# Surrogate-model predictions for real and hypothetical materials

compound & space group & method & integrated molar absorption coefficient of the strongest IR band [km/mol] \\
\hline
GeMgO8S2 & C2/m & ML-r2SCAN & 2639 \\